# Approximate values from a learned model for materials that may not exist

RbZn₂HP₂O₈ (#2), C(O) center by ML-HSE06 (remark: further charges may be stable) → trap depth Ec − Et (0/+) 3.05 eV
K2GeSe3 (P-1), Br on Se's site by ML-r²SCAN+rVV10 with HSE06 band edges (remark: further charges may be stable) → trap depth Ec − Et (0/+) 1.15 eV
CZGS (Cu₂ZnGeS₄) (#31), Ca(Zn) center by ML-r²SCAN with HSE06 band edges (remark: further charges may be stable) → trap depth Ec − Et (0/+) 1.99 eV
Ga₄C₃ (#166), C(Ga) center by ML-DD-RSH-CAM (remark: further charges may be stable) → trap depth Ec − Et (0/+) 0.13 eV
PtGeSe₃ (#12), Al(Ge) center by ML-r²SCAN+rVV10 with HSE06 band edges (remark: further charges may be stable) → trap depth Ec − Et (0/+) 1.53 eV
zinc tin phosphide (ZnSnP₂) (#122), C(Sn) center by ML-r²SCAN with HSE06 band edges (remark: further charges may be stable) → trap depth Ec − Et (0/+) 1.72 eV
Cu2MgO4 (I41/a), Cl on O's site by ML-r²SCAN with HSE06 band edges (remark: further charges may be stable) → trap depth Ec − Et (0/+) 0.26 eV
HfSrN₂ (#166), Gd(Hf) center by ML-HSE06 (remark: further charges may be stable; 4f levels left out) → trap depth Ec − Et (0/+) 1.26 eV